A machine-learned model estimated all of the following values to approximate the stated functional; they are not calculations or measurements. Some random noise has been added.

Note that the surrogate HSE06 pairing energy (positive if bound) for neutral defects for the Hf_{Si}–Ta_{Si} complex in silicon-I is about 2.2 eV.
For an interface holding 1.4e15 atoms/cm² of H between Co(0001) and La₂SiO₅(100) (X1 oxyorthosilicate type) (remark: this method failed a lab check: a work of adhesion's change between two substrates), we find the surrogate r2SCAN+rVV10 relaxed film-substrate work of separation to be 0.7 J/m2.
With the surrogate r2SCAN functional, the bulk-to-interface segregation energy for the Zr_i defect at the plane of contact between ScSn₂ and Si(110) (remark: an idealized interface) works out to -1.8 eV.
Surrogate r2SCAN+rVV10 predicts the relaxed work of separation for ZrO₂(001) (baddeleyite structure) coated with Ni(111), with 9.9e14 O atoms per square centimetre at the boundary (remark: this method failed a lab check: a work of adhesion's change between two substrates) to be 1.0 J/m2.
The short answer is that the surrogate r2SCAN dopant segregation energy (best interface site relative to the semiconductor interior, negative if the interface is preferred) for one Ta atom in an interstitial position located at the Si(001)/a-Zr₀.₉Al₀.₁O₁.₉₅ boundary (remark: an idealized interface; a learned potential made the glass) is 0.2 eV.
At the surrogate HSE06 level, the binding energy (positive if they attract) (between neutral defects) for a complex of cobalt on the silicon site and a chromium interstitial in zinc-blende Si$_{0.5}$Ge$_{0.5}$ (ordered mixed crystal) is about 1.9 eV.
Turning to one Cu atom in an interstitial position at the interface of La₃Se₄ on Ge(001) (remark: an idealized interface), the surrogate r2SCAN segregation energy per dopant atom amounts to -0.99 eV.
With exchange and correlation described by surrogate r2SCAN, the interfacial segregation energy (energy at the preferred interface site, taking the semiconductor interior as zero) for a single Ga atom replacing Si placed at the V-on-SiGe(001) interface (remark: an idealized interface) is about -0.8 eV.
The surrogate r2SCAN functional places the dopant segregation energy (best interface site relative to the semiconductor interior, negative if the interface is preferred) for a single S interstitial at the interface that Si(111) forms with VIr₃ (relaxed from COD 1538096) (remark: an idealized interface) at about -2.11 eV.
The entry for the Al interstitial at the interface of Si(111) with an overlayer of V₄As₃ (relaxed from COD 1527137) (remark: an idealized interface) records the surrogate r2SCAN minimum segregation energy (interface minus semiconductor interior, at the most favourable site) as about -1.7 eV.
The surrogate HSE06 result for the E_bind (energy cost of separating the pair) for neutral pair from neutral constituents of the Cr interstitial next to the vanadium interstitial in zinc-blende SiGe (F-43m, #216, ordered alloy phase) is 1.1 eV.
Our surrogate HSE06 estimate of the capture energy (drop in energy on adding one neutral interstitial to the neutral cluster) for the Mg3V cluster in diamond cubic Si (Fd-3m) after capturing interstitial Cr is 1.77 eV.
With exchange and correlation described by surrogate HSE06, the binding energy (neutral pair from neutral constituents, energy released on pairing) for the Bi(Ge)-Ta(Ge) associate in zinc blende Si₀.₅Ge₀.₅ (atomically ordered alloy) is 0.5 eV.
